Q: What does ML-r2SCAN give for orthorhombic ZnSi₃P₃ [No. 26]?
A: The predicted energy band gap is 0.26 eV.

Q: What does ML-r2SCAN give for triclinic C₁₅Ge₉O₃₂ [No. 1]?
A: The predicted energy band gap is 3.11 eV.

Task: estimate the ML-r2SCAN result for SrPtY2Ge [Imm2].
Answer: predicted energy band gap 0.00 eV

Task: estimate the ML-r2SCAN+U result for monoclinic Sr₄VAcO₈ [No. 5].
Answer: predicted energy band gap 2.12 eV

Q: What does ML-r2SCAN give for Ti5Zn2Ga5O5 [Cmmm]?
A: The predicted energy band gap is 0.00 eV.

Q: What does ML-r2SCAN0 give for cubic Sr₆HfO₈ [No. 225]?
A: The predicted energy band gap is 6.46 eV.

Q: What does ML-r2SCAN give for La3HfPd12 [P4/mmm]?
A: The predicted energy band gap is 0.00 eV.

Task: estimate the ML-r2SCAN result for RbKPbO3 [C2/c].
Answer: predicted energy band gap 1.77 eV

Q: What does ML-r2SCAN give for Lu2HfN3 [P-3m1]?
A: The predicted energy band gap is 0.00 eV.

Q: What does ML-r2SCAN+rVV10 give for triclinic C₂₁H₁₂F₃PO₃ [No. 2]?
A: The predicted energy band gap is 3.01 eV.

Q: What does ML-r2SCAN give for CaNi2SiH [Cmcm]?
A: The predicted energy band gap is 0.00 eV.

Q: What does ML-r2SCAN+rVV10 give for triclinic C₁₂H₉BrCl₂N₂O₄ [No. 2]?
A: The predicted energy band gap is 2.44 eV.

Task: estimate the ML-r2SCAN+rVV10 result for rhombohedral MgLa₁₀O₁₆ [No. 160].
Answer: predicted energy band gap 3.87 eV

Task: estimate the ML-r2SCAN+U result for orthorhombic Mg₂Ta₂O₇ [No. 31].
Answer: predicted energy band gap 3.63 eV

Task: estimate the ML-r2SCAN+rVV10 result for BaY3Te4 [Cmmm].
Answer: predicted energy band gap 0.00 eV

Task: estimate the ML-r2SCAN result for monoclinic Ag₂Zn₄Rh₃ [No. 12].
Answer: predicted energy band gap 0.00 eV

Task: estimate the ML-r2SCAN result for hexagonal PuC₆Br [No. 187].
Answer: predicted energy band gap 0.00 eV

Task: estimate the ML-r2SCAN result for orthorhombic Nd₂Zn₂Ga₃ [No. 63] (remark: 4f levels left out).
Answer: predicted energy band gap 0.00 eV

Task: estimate the ML-r2SCAN result for rhombohedral gallium(III) sulfide (Ga₂S₃) [No. 167].
Answer: predicted energy band gap 0.89 eV

Task: estimate the ML-r2SCAN+rVV10 result for Se6H4CrErPO6 [P212121] (remark: 4f levels left out).
Answer: predicted energy band gap 1.20 eV

Q: What does ML-PBEsol give for trigonal U₄NbN₃As₂ [No. 164]?
A: The predicted energy band gap is 0.00 eV.

Q: What does ML-r2SCAN give for orthorhombic phosphorus pentoxide (P₂O₅) [No. 20]?
A: The predicted energy band gap is 6.04 eV.

Q: What does ML-r2SCAN+rVV10 give for Rb7O2Br3 [I4/mmm]?
A: The predicted energy band gap is 0.86 eV.

Q: What does ML-r2SCAN+rVV10 give for K3NaCe2Ta2S14 [P-1]?
A: The predicted energy band gap is 0.79 eV.